Estimated by a model fitted to DFT

crystal, theory, remark, W_sep [J m⁻²]
TaB2 (10-11) with a PtGe2 (110) overlayer, ML-r²SCAN+rVV10, -, 2.1
P-6m2 LiPd(10-10) on I-42d ZnGeAs2(101), ML-r²SCAN+rVV10, this method failed a lab check: work of separation, 1.8
Cu2ZnSiTe4 (001) with a cubic CdS (100) overlayer, ML-r²SCAN+rVV10, -, 1.2
Cu2SnTe3 (010) with a LaZn (110) overlayer, ML-r²SCAN+rVV10, -, 1.6
SrZnF4 (001) with a TlBr (110) overlayer, ML-r²SCAN+rVV10, -, 0.5
Bi2O3 (010) with a WSe2 (0001) overlayer, ML-r²SCAN+rVV10, -, 0.2
SrNiF6 (11-20) with an AlO2H (100) overlayer, ML-r²SCAN+rVV10, -, 0.6
Fm-3m LaSb(100) on Fm-3m Rb2S(110), ML-r²SCAN+rVV10, this method failed a lab check: work of separation, 0.5
P42/mnm CrO2(101) on P63/mmc Tm(10-10), ML-r²SCAN+rVV10, -, 5.1
TaAs (103) with an YSi (111) overlayer, ML-r²SCAN+rVV10, -, 2
Ag2F (10-10) with a Co2FeAl (110) overlayer, ML-r²SCAN+rVV10, -, 2.1
TbMg (111) with a Ti2GaN (10-11) overlayer, ML-r²SCAN+rVV10, -, 2.4